Ag4Hf3S8 (P213, No. 198) by ML-r²SCAN → clamped-ion dielectric permittivity ε(∞) 7.94
FeCaGaF6 (C2) by ML-HSE06 → clamped-ion dielectric permittivity ε(∞) 2.19
MgHgS2 (R3m, No. 160) by ML-r2SCAN and r2SCAN+rVV10 → clamped-ion dielectric permittivity ε(∞) 5.86
La4Zr11Sc12O46 (Cm, No. 8) by ML-r²SCAN → clamped-ion dielectric permittivity ε(∞) 4.53
C(SeO3)2 (P21/c, No. 14) by ML-r²SCAN → clamped-ion permittivity ε∞ computed with the r2SCAN functional 3.47
Rb2Pt(OH)6 (P-3, No. 147) by ML-HSE06 → clamped-ion dielectric permittivity ε(∞) 2.82
BaSrTi2O6 (I4mm) by ML-r²SCAN → clamped-ion dielectric permittivity ε(∞) 5.46
In2Te2Se (C2) by ML-HSE06 → clamped-ion dielectric permittivity ε(∞) 7.65
Ge12H10Cl2ZnN2O4 (P-1, No. 2) by ML-HSE06 → clamped-ion dielectric permittivity ε(∞) 4.64
RbCaAlF6 (Pnma, No. 62) by ML-r2SCAN and HSE06 → clamped-ion dielectric permittivity ε(∞) 1.95
Mg3ZnGe3As6Se (R3) by ML-r2SCANh → clamped-ion dielectric permittivity ε(∞) 8.9
Sr5Bi2Au2S2O17 (Pnma, No. 62) by ML-HSE06 → clamped-ion dielectric permittivity ε(∞) 3.73
βII-Li2ZnSiO4 by ML-r²SCAN → clamped-ion dielectric permittivity ε(∞) 2.87
Rb2CdO4 (P21/c, No. 14) by ML-r²SCAN → clamped-ion dielectric permittivity ε(∞) 2.86
Li2CaCeF8 (I-4, No. 82) by ML-HSE06 → clamped-ion dielectric permittivity ε(∞) 2.39
RbNb2PSe10 (Pc, No. 7) by ML-HSEsol → clamped-ion dielectric permittivity ε(∞) 6.32
Rb4GeBr6 (R-3c, No. 167) by ML-HSE06 → clamped-ion dielectric permittivity ε(∞) 3.07
RaNi4O8 (R-3m, No. 166) by ML-HSE06 → clamped-ion dielectric permittivity ε(∞) 5.60
Rb3Sc3Mo4W2O24 (C2/c, No. 15) by ML-r²SCAN → clamped-ion dielectric permittivity ε(∞) 3.26
K4ZrZn3Si3Ag6Te16 (Imm2) by ML-HSE06+D3 → clamped-ion dielectric permittivity ε(∞) 7.04
CdGe7Te8 (R3m, No. 160) by ML-HSE06 → clamped-ion dielectric permittivity ε(∞) 28.0
Li2LuZr2BO8 (C2/m) by ML-r²SCAN → clamped-ion permittivity ε∞ computed with the r2SCAN functional 3.69
Ag2MgSnSe4 (I-4, No. 82) by ML-r2SCAN and r2SCAN+rVV10 → clamped-ion dielectric permittivity ε(∞) 7.37
YMg3BeP2N7 (I-4) by ML-r2SCANh → clamped-ion dielectric permittivity ε(∞) 4.45